Estimates from a network trained on simulations for materials that may not exist.

crystal, space group, case, method, remark, result
Fm-3m ZrB12(100) on Fm-3m KBr(100), -, -, ML-r2SCAN+rVV10, this method failed a lab check, work of separation W_sep 0.45 J/m^2
bilayer of MnO, -, -, ML-r2SCAN+rVV10, this method failed a lab check, ideal work of separation 0.434 J/m^2
a-(SiO₂)₀.₇₁(La₂O₃)₀.₂₉, -, -, an ML model of a learned potential, -, mass density (ρ) 4.31 g cm⁻³
Rb₃AuSi₄, No. 59, temperature: 300, ML-DFT-r2SCAN, -, "Tr(κL)/3 of the isotopically pure material at room temperature (BTE, r2SCAN functional) 0.67 W m⁻¹ K⁻¹"
Cu3SeO6, R-3, (10-10) surface, ML-DFT-r2SCAN, -, IP 6.47 eV
bcc Cr, -, dilute Y impurity, ML-DFT-r2SCAN, -, heat of solution ΔH_sol from the pure element 3.23 eV
a-(Y₂O₃)₀.₇₅(La₂O₃)₀.₂₅, -, -, ML-r2SCAN with HSE06's shift, a learned potential made the glass; this method failed a lab check, estimated Tauc bandgap Eg 5.14 eV
PtGe2 on Ge(001), -, -, ML-r2SCAN with HSE06 band edges, this method failed a lab check, Schottky barrier Φn 0.75 eV
K₂BaCa₃Y₂Te₈, No. 2, -, ML-r2SCAN+rVV10, -, average electron effective mass 0.48 m_0
CuAgS, No. 63, temperature: 300 K, ML-DFT-r2SCAN, -, kL (no isotope scattering) 1.30 W m⁻¹ K⁻¹
chalcopyrite CuInTe₂, -, Agᵢ, "an ML model of the study of a defect (r2SCAN+rVV10, against HSE06's band edges)", further charges may be stable, defect formation enthalpy at mid-gap EF under the growth conditions most favourable to the defect 1.18 eV
AsF₃, No. 167, Yᵢ, ML-r2SCAN with HSE06 band edges, further charges may be stable, (+1/0) thermodynamic transition level above the valence band edge 3.53 eV
NaTaO₃/PbZr₀.₅Sn₀.₅O₃ interface grown on SrTiO₃(001), -, -, an ML model of a dielectric-dependent hybrid + spin-orbit coupling, this method failed a lab check, conduction band step from NaTaO₃ to PbZr₀.₅Sn₀.₅O₃ -0.23 eV
Fe₄Sb₃Mo₃O₂₁, No. 14, temperature: 300 K, ML-r2SCAN+U, -, kL (no isotope scattering) 5.8 W m⁻¹ K⁻¹
a-Al₀.₆La₀.₄O₁.₅ gate dielectric on SiGe, -, -, ML-r2SCAN with hybrid band edges, a learned potential made the glass; this method failed a lab check, electron injection barrier 2.38 eV
SnO₂(100) (P4₂/mnm) grown on SnWO₄(010) (Pnna), -, -, ML-r2SCAN+rVV10 with HSE06 band edges, -, valence band step from SnWO₄ to SnO₂ -2.58 eV